ML-r2SCAN meta-GGA predicts that Ga7Pt [Im-3m] has a constant-volume specific heat (Cv, 298 K) of 0.284 J/g·K.
ML-r²SCAN+rVV10 predicts that MgV2Se3 [P6_3/mmc] has a constant-volume specific heat (Cv, 298 K) of 0.390 J/g·K.
ML-r2SCAN meta-GGA gives In3Bi2S2 [C2/m] a constant-volume specific heat (Cv, 298 K) of 0.205 J/g·K.
ML-r2SCAN meta-GGA predicts that LiLa3Ti2O9 [P2_1/c] has a constant-volume specific heat (Cv, 298 K) of 0.446 J/g·K.